Surrogate-model predictions

When migration of the vanadium interstitial in monoclinic hafnium dioxide in P2_1/c, #14 (q = +2) is calculated with surrogate r2SCAN meta-GGA, the migration barrier is 2.97 eV.
We ran surrogate HSE06 on In occupying one C site with C at a site normally held by Si as its nearest neighbour in 3C-SiC and found that its binding energy of the complex formed via C_Si(0) + In_C(-1) → C_Si–In_C(-1) is 1.82 eV.